ML-r²SCAN gives Sc2RhSi2 (space group Fdd2) a free-carrier plasma frequency of 2.22 eV. ML-r2SCAN+rVV10 predicts that cubic InP (110) with a cubic KMgF3 (110) overlayer (remark: this method failed a lab check) has a work of interfacial separation of 0.74 J m-2.